Values estimated by a neural network for possibly hypothetical materials.

When AlGaSb2(001) contacted by sodium is calculated with ML-r2SCAN, the specific interfacial energy is -1.07 J m⁻². When zinc oxide (0001) contacted by ditantalum silicide is calculated with ML-r2SCAN, the specific interfacial energy is -1.11 J m⁻². We ran ML-r2SCAN on HfIr3 on InAlAs2(001) and found that its specific interfacial energy is 0.80 J m⁻². When O-terminated diamond(100) contacted by Ti3Rh5 is calculated with ML-r2SCAN, the specific interfacial energy is -3.46 J m⁻². When InAlAs2(110) contacted by titanium silicon carbide is calculated with ML-r2SCAN, the specific interfacial energy is -0.55 J m⁻². We ran ML-r2SCAN on cadmium telluride (110) contacted by nickel monoboride and found that its specific interfacial energy is 1.02 J m⁻². We ran ML-r2SCAN on diamond(110) contacted by HfPd3 and found that its specific interfacial energy is 4.67 J m⁻². We ran ML-r2SCAN on F-terminated diamond(110) contacted by NbZn3 and found that its specific interfacial energy is -3.35 J m⁻². We ran ML-r2SCAN on OsO2 on Si(111) and found that its specific interfacial energy is -4.70 J m⁻². We ran ML-r2SCAN on O-terminated diamond(110) contacted by TiCu and found that its specific interfacial energy is -4.65 J m⁻². We ran ML-r2SCAN on 6H-SiC(0001) contacted by zirconium diboride and found that its specific interfacial energy is 1.52 J m⁻². When aluminum nitride (0001) contacted by lanthanum monotelluride is calculated with ML-r2SCAN, the specific interfacial energy is 1.67 J m⁻². We ran ML-r2SCAN on 6H-SiC(0001) contacted by ZrOs2 and found that its specific interfacial energy is 1.12 J m⁻². When Ga2AsP(110) contacted by Ti2Ga is calculated with ML-r2SCAN, the specific interfacial energy is 0.40 J m⁻². We ran ML-r2SCAN on AlGaAs2(110) contacted by Ni3Sb and found that its specific interfacial energy is 0.76 J m⁻². We ran ML-r2SCAN on Ga2AsP(001) contacted by rhodium germanide and found that its specific interfacial energy is 1.02 J m⁻². We ran ML-r2SCAN on aluminum nitride (10-10) contacted by ytterbium and found that its specific interfacial energy is 1.29 J m⁻². We ran ML-r2SCAN on AlGaSb2(110) contacted by thallium and found that its specific interfacial energy is 0.51 J m⁻². When 6H-SiC(0001) contacted by Ti3Ir is calculated with ML-r2SCAN, the specific interfacial energy is 0.75 J m⁻². When PtSn on AlGaN2(000-1) is calculated with ML-r2SCAN, the specific interfacial energy is 2.18 J m⁻². We ran ML-r2SCAN on MgRh on AlAs(001) and found that its specific interfacial energy is 0.28 J m⁻². When AlGaN2(000-1) contacted by CaMg2 is calculated with ML-r2SCAN, the specific interfacial energy is 0.43 J m⁻². We ran ML-r2SCAN on VN on O-terminated diamond(111) and found that its specific interfacial energy is -4.97 J m⁻². We ran ML-r2SCAN on silicon(100) contacted by AuGa2, with segregated Zn and found that its specific interfacial energy is 0.74 J m⁻². We ran ML-r2SCAN on c-BN(110) contacted by VRh3 and found that its specific interfacial energy is 3.77 J m⁻². We ran ML-r2SCAN on 3C-SiC(100) contacted by CoZn13 and found that its specific interfacial energy is 1.76 J m⁻². When 4H-SiC(000-1) contacted by WNi4 is calculated with ML-r2SCAN, the specific interfacial energy is 1.30 J m⁻². When silicon(100) contacted by ScNiGa2, with segregated In is calculated with ML-r2SCAN, the specific interfacial energy is 0.84 J m⁻². We ran ML-r2SCAN on 6H-SiC(0001) contacted by MnNi3 and found that its specific interfacial energy is 2.17 J m⁻². When TiTe on InGaAs2(001) is calculated with ML-r2SCAN, the specific interfacial energy is 0.02 J m⁻². We ran ML-r2SCAN on NiP on AlAs(001) and found that its specific interfacial energy is 1.21 J m⁻². We ran ML-r2SCAN on 6H-SiC(0001) contacted by NiBi2 and found that its specific interfacial energy is 1.13 J m⁻².